formula, theory, remark, effective metal work function [eV]
Mo3Pd/a-HfSiO4 gate stack, ML-r2SCAN meta-GGA, a learned potential made the glass; this method failed a lab check, 4.32
crystalline Ru3Nb on amorphous Al2O3 with 7 O/nm² between them, ML-r2SCAN meta-GGA, a learned potential made the glass; this method failed a lab check, 5.21
"largely disordered PdTi/a-HfO2 gate stack, with 4.5 O/nm² at the interface", ML-r2SCAN meta-GGA, a learned potential made the glass; this method failed a lab check, 3.92
LuW/a-HfO2 gate stack, ML-r2SCAN meta-GGA, a learned potential made the glass; this method failed a lab check, 3.33
Bi3Co on amorphous ZrO2 with 2 O/nm² between them, ML-r2SCAN meta-GGA, a learned potential made the glass; this method failed a lab check, 4.57
crystalline Mo3AlC4 on amorphous Al2O3 with 7 O/nm² between them, ML-r2SCAN meta-GGA, a learned potential made the glass; this method failed a lab check, 4.61
crystalline Ir3Pt/a-Al2O3 gate stack, ML-r2SCAN meta-GGA, a learned potential made the glass; this method failed a lab check, 5.47
W3Sb/a-SiO2 gate stack, ML-r2SCAN meta-GGA, a learned potential made the glass; this method failed a lab check, 4.39